This document contains no calculations or measurements, only machine-learned estimates of what each named method would give. Some random noise has been added.

If estimated HSE06 hybrid DFT is used for As on the Si site neighboring In on the Ge site in zinc-blende Si₀.₅Ge₀.₅ (chemically ordered alloy), the resulting E_bind for neutral pair from neutral constituents (positive = bound) is 1.52 eV.
Entry for a nitrogen–chromium defect pair (N_i–Cr_i) in diamond cubic Si (Fd-3m, #227): estimated HSE06 hybrid DFT pairing energy (neutral defects, energy released on pairing) = 1.8 eV.
The estimated HSE06 hybrid DFT number for the binding energy of the complex (positive = bound) for neutral defects of Ca on Ga's site next to interstitial Cu in zinc-blende GaAs (F-43m) is about 1.7 eV.
Note on a monovacancy with four Si substituted in its first shell in diamond-cubic Ge (Fd-3m) with one F atom in an interstitial position attached: trapping energy (energy released when the neutral cluster binds one more neutral interstitial) with estimated HSE06 hybrid DFT is 1.9 eV.
The estimated HSE06 hybrid DFT number for the binding energy (positive if they attract) (between neutral defects) of a defect pair of Zr on a lattice site and Co in an interstitial position in silicon-I is 1.6 eV.
In estimated HSE06 hybrid DFT, the pair binding energy (positive = bound) for neutral pair from neutral constituents associated with the Liᵢ–Sᵢ pair in diamond cubic silicon (Fd3̄m) is 1.0 eV.
For the association energy (positive if bound) for neutral defects for the (Clᵢ–C_Si) defect complex in diamond cubic elemental silicon (Fd3̄m), the estimated HSE06 hybrid DFT value is 0.39 eV.
What does estimated r2SCAN meta-GGA give for the relaxed adhesion energy (work per area to split the interface, minimized over which surface keeps the impurity) of a film of CuPd (110) on PdCoO₂ (011̄2) (delafossite type) with 7.7 atoms of B per square nanometre at the interface (remark: not checked against measurements)? about 2.0 J/m2.
Estimated HSE06 hybrid DFT predicts the binding energy (neutral pair from neutral constituents, positive means attraction) for S on Ge's site next to interstitial Na in zinc-blende SiGe (F-43m, an ordered alloy) to be about 0.68 eV.
